ML-r²SCAN predicts that YRh2Au (Fm-3m, no. 225) has an elastic constant (C44) of 71.8 GPa.
ML-r2SCAN+U gives Ca5CuO6 (C2/m) (at 300 K) a four phonon percent of heat carrying phonons scattering of 16.0.
ML-r2SCAN+rVV10 predicts that trigonal Si3N4 (10-10) covered by monoclinic NdB3O6 (10-1) has a shortest distance across of 1.65 Å.
ML-r²SCAN predicts that TlAg6Sn5Te6Se (P4/mmm, no. 123) has an absorption of a small sphere in water (700 to 1350 nm) of 3.62 μm²/μm³.
ML-r²SCAN predicts that LaMgBiO6 (P312, no. 149) has an elastic constant (C11) of 196 GPa.
ML-r²SCAN predicts that CaLiAu2Sn2 (P-1, no. 2) has a least unscreened plasma energy over polarisations of 4.02 eV.
ML-r2SCAN+rVV10 gives K3Bi2NpS6 (C2/m, no. 12) a cohesive energy of 3.89 eV/atom.
ML-r²SCAN gives Nd3MnAlO7 (P63, no. 173) (at 300 K) a tunnelling percent of conductivity of 18.7.
ML-r²SCAN gives BaCa5Mg5AlRh2 (P4/mmm, no. 123) a longitudinal sound speed of 4.34 km/s.
ML-r²SCAN gives TaO(PO4) (P4/n, no. 85) a strongest infrared line of 1026 cm-1.
ML-r2SCAN+U gives LaFeRuO6 (P312, no. 149) (at 300 K) a lattice thermal conductivity of 4.1 W/(m K).
ML-r²SCAN predicts that Mg2Au3Zn (R-3m) has an interband ε2 (0.5 eV) of 68.
ML-r²SCAN gives Ti3Ru2Se8(111) surface (C2/m, no. 12) a filled surface states above valence top of 0.140 eV.
ML-r²SCAN gives Pr5NiPb3 (P63/mcm, no. 193) an elastic constant (C33) of 81 GPa.
ML-r²SCAN gives Sc2TaV3Ni9W5 (P-3) a unscreened plasma energy of free electrons of 2.45 eV.
ML-r2SCAN shifted to the HSE06 gap gives Zr2FePtSn2 (I-42d, no. 122) a direct absorption at 589 nm of 30.0 per μm.
ML-r²SCAN predicts that CaCoZnGa2 (P4/mmm, no. 123) has a spin polarisation at Fermi level of 24 %.
ML-r2SCAN+rVV10 shifted to the HSE06 gap predicts that MgHg3Se12 (C2/m) has a refractive index at long wavelengths of 3.14.
ML-r²SCAN gives La2Co2In (Immm, no. 71) a unscreened plasma energy of free electrons of 2.67 eV.
ML-r2SCAN with spin–orbit coupling gives CsPa(BO3)2 (C2/c, no. 15) a valence spin splitting coefficient α of 0.0000 eV Å.
ML-r²SCAN predicts that ScIBe2 (Cmcm, no. 63) has a Poisson ratio of 0.207.
ML-r²SCAN predicts that Y6In3Cu2Ag3 (P21/m, no. 11) has an elastic constant (C33) of 99 GPa.
ML-r2SCAN+U+rVV10 gives AsOF2 (Immm) an elastic constant (C12) of 22 GPa.
ML-r²SCAN gives AlSi3C3N (P3m1, no. 156) a mean sound speed of 7.23 km/s.
ML-r2SCAN+U+rVV10 shifted to the HSE06 gap gives RbNaUBr6 (P-31c, no. 163) a refractive index at 589 nm (across c) of 1.73.
ML-r2SCAN+rVV10 shifted to the HSE06 gap predicts that TcBr2Cl6 (C2/c, no. 15) has an onset of direct absorption at 1 per μm of 2.13 eV.
ML-r2SCAN shifted to the HSE06 gap predicts that LiGaSeS (Cc, no. 9) has a birefringence at 589 nm of 0.036.
ML-r²SCAN predicts that Ca4Ru3O10 (I4/mmm) has a cohesive energy of 5.45 eV/atom.
ML-r²SCAN gives InAl(LaO3)2 (R32, no. 155) a net moment of 0.000 μB/atom.
ML-r²SCAN gives K5Na8B7F34 (Pmna, no. 53) a hydrostatic bulk modulus of 30 GPa.
ML-r2SCAN+rVV10 gives ZnTc2H2I2Cl14 (Pc) an estimated least direct gap with spin-orbit coupling of 1.29 eV.
ML-HSE06+D3 predicts that BrOF3 (Pnma, no. 62) has a net moment of 0.000 μB/atom.